In place of calculations or measurements, all entries below give a machine-learned model's estimate of what the named method would yield. Some random noise has been added.

The surrogate r2SCAN result for the work of adhesion (energy per area to part the interface into relaxed surfaces, leaving the impurity where the energy is lower) of the Pt(111)/B-ended aluminium diboride-type TiB2(0001) stack with a sheet density of 1.8e14 C atoms per cm² between the layers (remark: not checked against measurements) is 2.5 J/m².
For one S atom in place of a host Ge atom and Al at an interstitial site in adjacent positions in the SiGe, ordered as zinc blende (the real alloy is random) lattice, the surrogate HSE06 pair dissociation energy (energy needed to split the neutral pair into isolated neutral defects) is 2.67 eV.
What does surrogate r2SCAN give for the interface segregation energy of the amorphous Ta0.7La0.3O2.2/Si(001) interface with the Ge-on-Si substitution (remark: an idealized interface; a learned potential made the glass)? about -0.2 eV.
[surrogate HSE06] The defect-pair binding energy for the Na_N substitutional defect and the N vacancy on neighbouring sites in orthorhombic Si2N2O (remark: all defects neutral) is 0.7 eV.
For S substituting for N as a nearest neighbour of an extra C atom between lattice sites in AlN, surrogate HSE06 gives the neutral-state binding energy as 1.8 eV.
